Estimated by a model fitted to DFT

Ge in Fd-3m, Si on Ge moving with a neighbouring V_Ge carrying total charge 0, diamond-cubic / estimated r2SCAN / migration barrier: 1.01 eV
rock-salt MgO, Al on interstitial sites, q = -1 / estimated r2SCAN / energy barrier for diffusion (excluding formation): 1.31 eV
SnO in P4/nmm, Zr interstitial [+2], tetragonal / ML-estimated HSE06 / migration barrier: 0.97 eV
Ga2O3, P on the Ga site paired with a Ga vacancy carrying total charge -1, β-phase / ML-r2SCAN / long-range migration barrier: 3.46 eV